Crystal  Symmetry  Case  Method  Remark  Result
In₀.₈₇₅Al₀.₁₂₅As₀.₆₂₅P₀.₃₇₅/InAs heterojunction (substrate: InAs(110))  -  -  ML-HSE06 + SOC  this method failed a lab check  conduction-band edge of InAs above that of In₀.₈₇₅Al₀.₁₂₅As₀.₆₂₅P₀.₃₇₅ -0.21 eV
Ca₂NI  R3̄m, #166  -  ML-r²SCAN and r²SCAN+rVV10  -  total (electronic + ionic) dielectric constant 12.9
Si₀.₆₈₇₅Ge₀.₃₁₂₅/Si₀.₈₄₃₇₅Ge₀.₁₅₆₂₅ heterojunction (substrate: Si(110))  -  -  ML-HSE06 + SOC  this method failed a lab check  valence-band edge of Si₀.₆₈₇₅Ge₀.₃₁₂₅ above that of Si₀.₈₄₃₇₅Ge₀.₁₅₆₂₅ 0.17 eV
ScSiTe₃  R3̄, #148  -  ML-HSE06, on the structure from r²SCAN+rVV10  -  high-frequency dielectric constant (HSE06) 9.0
Ru₂Si contact to Ge (111)  -  -  ML-r²SCAN with HSE06 band edges  this method failed a lab check  φBn 0.66 eV
CrTe₃Se₈  R3̄m, #166  -  ML-r²SCAN+rVV10  -  formation energy per atom -0.13 eV per atom
2L-Hf₅P₂Se₄  -  -  ML-r²SCAN+rVV10  this method failed a lab check  work of adhesion 0.386 J/m2
Na0.5Ag0.5NbO3/Ca0.5Pb0.5SnO3 on BaTiO3(001)  -  -  an ML model of a dielectric-dependent hybrid + SOC  this method failed a lab check  valence-band edge of Na₀.₅Ag₀.₅NbO₃ above that of Ca₀.₅Pb₀.₅SnO₃ -0.18 eV
amorphous Si-Al-O-N (cation ratio Si:Al = 85:15, N/(N+O) = 0.52)  -  -  ML-r²SCAN+rVV10  a learned potential made the glass  Young's modulus (Y) 173 GPa
amorphous Ta49Al38Hf13 oxide  -  -  ML-r²SCAN+rVV10  a learned potential made the glass  Young's modulus (Y) 113 GPa
monolayer PtTe2 on Pt(100)  -  -  ML-r²SCAN+rVV10 with HSE06 band edges  this method failed a lab check  φBn 1.00 eV
SrZrO₃/CaHf₀.₂₅Sn₀.₇₅O₃ heterojunction (substrate: PbZr₀.₂₅Sn₀.₇₅O₃(001))  -  -  an ML model of a dielectric-dependent hybrid + SOC  this method failed a lab check  valence-band edge of SrZrO₃ above that of CaHf₀.₂₅Sn₀.₇₅O₃ 0.09 eV
CdZrSnS₄  Imma, #74  -  ML-r²SCAN+rVV10  -  plasma energy 0.96 eV
Ta₃B₂ (110)/CaMg₂N₂ (0001) stack  -  -  ML-r²SCAN+rVV10  this method failed a lab check  interfacial work of separation 2.13 J/m2
Ag₂Te₂S  R3̄m, #166  (0001) surface plane  ML-r²SCAN+rVV10  -  surface energy σ 0.31 J/m2
Y₂Ni  P3m1, #156  (112̄1) surface plane  ML-DFT (r2SCAN)  -  surface energy σ 1.07 J/m2